Machine-learning estimates, not calculations

surrogate r2SCAN+rVV10 gives orthorhombic SrSn(001)/CsCl-type TbZn(100) an interface separation energy of 1.7 J m⁻².